Q: What does ML-r²SCAN+rVV10 give for non-crystalline SiO$_2$–P$_2$O$_5$ (88.3 mol% SiO$_2$, 11.7 mol% P$_2$O$_5$) (remark: a learned potential made the glass)?
A: The Young's modulus (Y) is 62 GPa.

Q: What does ML-r2SCAN meta-GGA give for non-crystalline Co$_{66}$N$_{34}$ (at.%) (remark: a learned potential made the glass; the modulus is about 15% above a fully relaxed glass's)?
A: The Young's modulus (Y) is 143 GPa.

Q: What does ML-r²SCAN+rVV10 give for non-crystalline ZrO$_2$–ZnO (60 mol% ZrO$_2$, 40 mol% ZnO) (remark: a learned potential made the glass)?
A: The Young's modulus (Y) is 123 GPa.

Q: What does ML-r2SCAN meta-GGA give for amorphous Co54B29Ni17 (remark: a learned potential made the glass; the modulus is about 15% above a fully relaxed glass's)?
A: The Young's modulus (Y) is 185 GPa.